Estimates from a network trained on simulations for materials that may not exist

radium chromium tantalum oxide (Ra$_2$CrTaO$_6$) (Fm$\bar{3}$m, cubic) by ML-DFT-r2SCAN -> estimated volume deformation potential of the minimum direct band gap 1.88 eV
calcium bismuth fluoride (CaBiF$_5$) (C2/c, monoclinic) by ML-DFT-r2SCAN -> estimated volume deformation potential of the minimum direct band gap -1.30 eV
Ag2TaVS4 (P-42m) by ML-DFT-r2SCAN -> estimated volume deformation potential of the minimum direct band gap 0.04 eV
CsFe$_2$Mo$_2$O$_{10}$H$_3$ (C2/m, monoclinic) by ML-r2SCAN+U -> estimated volume deformation potential of the minimum direct band gap 2.31 eV
calcium gallium tantalum oxide (Ca$_2$GaTaO$_6$) (Fm$\bar{3}$m, cubic) by ML-DFT-r2SCAN -> estimated volume deformation potential of the minimum direct band gap -3.09 eV
scandium tungsten nitride (ScWN$_3$) (Ama2, orthorhombic) by ML-DFT-r2SCAN -> estimated volume deformation potential of the minimum direct band gap 1.07 eV
silver cadmium gallium selenide (AgCd$_2$GaSe$_4$) (Pmn2$_1$, orthorhombic) by ML-r2SCAN+rVV10 -> estimated volume deformation potential of the minimum direct band gap -2.45 eV
strontium gadolinium oxide (Sr$_2$Gd$_2$O$_5$) (P4/mmm, tetragonal) by ML-DFT-r2SCAN -> estimated volume deformation potential of the minimum direct band gap -0.18 eV
strontium iridium oxide (Sr$_2$IrO$_6$) (P4$_2$/mnm, tetragonal) by ML-r2SCAN+U -> estimated volume deformation potential of the minimum direct band gap -0.11 eV
silver gallium aluminum oxide (Ag$_2$GaAlO$_4$) (P2/c, monoclinic) by ML-DFT-r2SCAN -> estimated volume deformation potential of the minimum direct band gap -3.29 eV
yttrium chromium sulfide (Y$_2$Cr$_3$S$_{12}$) (R32, rhombohedral) by ML-DFT-r2SCAN -> estimated volume deformation potential of the minimum direct band gap 0.49 eV
sodium cobalt tantalum oxide (NaCoTaO$_4$) (P2$_1$/c, monoclinic) by ML-DFT-r2SCAN -> estimated volume deformation potential of the minimum direct band gap 2.22 eV